Estimates for ideal, clean interfaces

## P42/mnm Ti2N(110) on P63/mmc MoTe2(0001)
estimated r²SCAN+rVV10 results
remark: this method failed a lab check: work of separation
work of separation: 1.84 J/m²

## YP(100) [Fm3̄m]/Sb₂S₃(100) [Pnma]
estimated r²SCAN+rVV10 results
remark: this method failed a lab check: work of separation
work of separation: 0.45 J/m²

## Fddd TiGe2(010) on P6/mmm ZrB2(0001)
estimated r²SCAN+rVV10 results
work of separation: 3.77 J/m²

## TiO(201) [C2/m]/Nb₂Se₃(101̄) [P2₁/m]
estimated r²SCAN+rVV10 results
work of separation: 1.52 J/m²

## Cu₂ZnGeSe₄(101) [I4̄2m]/GaAs(110) [F4̄3m]
estimated r²SCAN+rVV10 results
work of separation: 0.84 J/m²

## YAlO₃(110) [Pnma]/AlN(101̄0) [P6₃mc]
estimated r²SCAN+rVV10 results
work of separation: 2.71 J/m²

## Ti₅Se₄(110) [I4/m]/HfC(100) [Fm3̄m]
estimated r²SCAN+rVV10 results
work of separation: 1.49 J/m²

## P4/mbm Hf3Si2(110) on P21/m TaS3(10-1)
estimated r²SCAN+rVV10 results
work of separation: 3.22 J/m²

## PdF₄(100) [Fdd2]/RuAl₂(001) [Fddd]
estimated r²SCAN+rVV10 results
work of separation: 5.42 J/m²

## PdAs₂(110) [Pa3̄]/Ni₃Se₂(011̄2) [R32]
estimated r²SCAN+rVV10 results
work of separation: 1.43 J/m²

## LaNi₂(111) [Fd3̄m]/Ge(111) [Fd3̄m]
estimated r²SCAN+rVV10 results
remark: this method failed a lab check: work of separation
work of separation: 2.15 J/m²

## W₅Si₃(101) [I4/mcm]/MoS₂(0001) [P6₃/mmc]
estimated r²SCAN+rVV10 results
remark: this method failed a lab check: work of separation
work of separation: 1.06 J/m²

## P4/nmm LaSF(101) on Fm-3m LiF(100)
estimated r²SCAN+rVV10 results
work of separation: 0.25 J/m²

## NiS(112̄0) [R3m]/CoAl(110) [Pm3̄m]
estimated r²SCAN+rVV10 results
work of separation: 2.31 J/m²

## Ba₂ZnBi₂(110) [Ibam]/BeSe(110) [F4̄3m]
estimated r²SCAN+rVV10 results
work of separation: 0.51 J/m²

## P4/nmm LaOBr(001) on R-3m CuRhO2(01-12)
estimated r²SCAN+rVV10 results
work of separation: 0.6 J/m²

## TmIn₃(100) [Pm3̄m]/Co₂MnAl(100) [Fm3̄m]
estimated r²SCAN+rVV10 results
work of separation: 3.12 J/m²

## Pm-3m LaPd3(111) on Fm-3m ThP(100)
estimated r²SCAN+rVV10 results
work of separation: 1.82 J/m²

## Fe₂B(001) [I4/mcm]/GdSb(100) [Fm3̄m]
estimated r²SCAN+rVV10 results
work of separation: 2.6 J/m²

## AlTi₄N₃(0001) [P6₃/mmc]/ErMg(111) [Pm3̄m]
estimated r²SCAN+rVV10 results
work of separation: 3.19 J/m²

## CoAl(111) [Pm3̄m]/CuPN₂(100) [I4̄2d]
estimated r²SCAN+rVV10 results
remark: this method failed a lab check: work of separation
work of separation: 3.39 J/m²

## DyH₂(111) [Fm3̄m]/ThGe(100) [Fm3̄m]
estimated r²SCAN+rVV10 results
work of separation: 1.59 J/m²

## Ir(100) [Fm3̄m]/RuO₂(110) [P4₂/mnm]
estimated r²SCAN+rVV10 results
work of separation: 2.75 J/m²

## TiAl(110) [P4/mmm]/WB(112) [I4₁/amd]
estimated r²SCAN+rVV10 results
work of separation: 4.09 J/m²

## MgO(110) (rock salt structure) covered by Cd(0001)
estimated r²SCAN+rVV10 results
remark: this method failed a lab check: a work of adhesion's change between two substrates
work of separation: 0.99 J/m²

## Sr(101̄0) [P6₃/mmc]/Pt(111) [Fm3̄m]
estimated r²SCAN+rVV10 results
work of separation: 3.27 J/m²

## InPO₄(011) [Cmcm]/CuCl(100) [F4̄3m]
estimated r²SCAN+rVV10 results
work of separation: 0.94 J/m²

## Ni₃Si(100) [Pm3̄m]/Ag₂BaSnS₄(001) [I222]
estimated r²SCAN+rVV10 results
remark: this method failed a lab check: work of separation
work of separation: 2.66 J/m²

## TbZn(100) [Pm3̄m]/Mo₃Al₂C(100) [P4₁32]
estimated r²SCAN+rVV10 results
work of separation: 3.95 J/m²

## LaS(100) [Fm3̄m]/V₂GaC(0001) [P6₃/mmc]
estimated r²SCAN+rVV10 results
work of separation: 2.22 J/m²

## Ga₂O₃(100) [C2/m]/Cs₂O(0001) [R3̄m]
estimated r²SCAN+rVV10 results
work of separation: 0.45 J/m²

## Ti₂AlC(0001) [P6₃/mmc]/Cs₂O(0001) [R3̄m]
estimated r²SCAN+rVV10 results
remark: this method failed a lab check: work of separation
work of separation: 0.49 J/m²